Neural-network predictions for possibly hypothetical materials:

We ran ML-r2SCAN+rVV10 on the Pt(001)/MoB2(10−14) (rhombohedral MoB2 type) interface and found that its vertical distance across the interface is 1.70 Å. We ran ML-r2SCAN+rVV10 on the TiAl(101)/TaC(001) (rock salt type) interface and found that its vertical distance across the interface is 1.91 Å.